Surrogate-model predictions

orthorhombic Nb3B4(001)/monoclinic AlNbO4(20-1) interface / ML-predicted r2SCAN+rVV10 (remark: this method failed a lab check: work of separation) / work of interfacial separation 1.23 J/m2
cubic LaB6(111)/trigonal GeO2(10-10) interface / ML-predicted r2SCAN+rVV10 (remark: this method failed a lab check: work of separation) / work of interfacial separation 2.57 J/m2
orthorhombic BaZnF4(010)/tetragonal HfO2(100) interface / ML-predicted r2SCAN+rVV10 / work of interfacial separation 0.98 J/m2
cubic TiPtGe(100)/cubic PbSe(100) interface / ML-predicted r2SCAN+rVV10 / work of interfacial separation 1.67 J/m2
Pmmn Cu3Al(100) on Fm-3m CdF2(111) / ML-predicted r2SCAN+rVV10 (remark: this method failed a lab check: work of separation) / work of interfacial separation 0.9 J/m2
tetragonal CuAl2(101)/orthorhombic LaRh(010) interface / ML-predicted r2SCAN+rVV10 / work of interfacial separation 2.27 J/m2
tetragonal MoSi2(110)/L12 ThRh3(111) interface / ML-predicted r2SCAN+rVV10 / work of interfacial separation 3.85 J/m2
Al3Sc(111) deposited on caesium chloride-structured RuSi(110) / ML-predicted r2SCAN+rVV10 (remark: this method has passed no lab check, and failed one on pairs that react) / work of separation (WoS) 2.98 J/m2
tetragonal Y2BiO2(103)/rhombohedral CuGaO2(01-12) interface / ML-predicted r2SCAN+rVV10 (remark: this method failed a lab check: work of separation) / work of interfacial separation 1.06 J/m2
bcc Na(110)/rhombohedral NaInSe2(10-14) interface / ML-predicted r2SCAN+rVV10 (remark: this method failed a lab check: work of separation) / work of interfacial separation 0.77 J/m2
P3121 BaZnO2(01-12) on F-43m SiC(100) / ML-predicted r2SCAN+rVV10 / work of interfacial separation 3.53 J/m2
orthorhombic OsP2(101)/monoclinic Ba2ZnO3(001) interface / ML-predicted r2SCAN+rVV10 / work of interfacial separation 1.38 J/m2